Estimates, from a fitted model

Columns: ML-estimated bandgap [eV]; ML-estimated Debye θ [kelvins]; ML-estimated static dielectric constant
BaSrZnMoO6: 2.7, 381, 30.7
W0.95Te0.05Se2: 1.6, 228, 12.6
MgBe2CdTe4: 2.7, 230, 9.0
CsAs0.01P0.99Se6: 2.1, 140, 9.1
Pr2ZrS5: 1.7, 306, 26.0
K3As0.5Sb0.5: 1.0, 184, 10.3
Cr0.2Bi0.8GeTe3: 0.23, 166, 49.8
MgZn3Te3.2S0.8: 2.5, 230, 9.4
Br2.72Cl0.28CsPb (Pnma): 2.4, 121, 23.0
WCl2 (Cmce): 3.0, 144, 5.6
EuS2: 1.6, 270, 14.2
Al4O8V: 2.8, 756, 13.0
CoMoP2O7: 2.7, 451, 7.9
CdSbBrO2: 3.0, 209, 17.6
CdO0.83F0.17: 2.7, 308, 17.0
Nd3Lu5Ga10S27: 2.4, 282, 14.4